Machine-learning estimates, not calculations

| Compound | Space group | System | Theory | Result |
|---|---|---|---|---|
| Si | Fd-3m | F_Si-V_Si pair with charge -1, diamond-cubic | ML-predicted r2SCAN | migration energy 2.43 eV |
| rutile SnO2 | P42/mnm | nearest-neighbour configuration of Si at a site normally held by O and a single Ga atom replacing Sn | ML-HSE06 | fixed-charge binding energy for Ga_Sn(-1) + Si_O(+6) → Ga_Sn–Si_O(+5) 3.86 eV |
| bixbyite In2O3 | - | Al on In's site next to C on In's site | ML-estimated HSE06 | energy lowering upon pairing, Al_In(0) + C_In(+1) → Al_In–C_In(+1) 0.4 eV |
| rock-salt MgO | - | Fe at a site normally held by Mg directly beside the Zn_Mg substitutional defect | ML-HSE06 | binding energy (positive if they attract) (Fe_Mg(-1) + Zn_Mg(0) → Fe_Mg–Zn_Mg(-1)) 0.21 eV |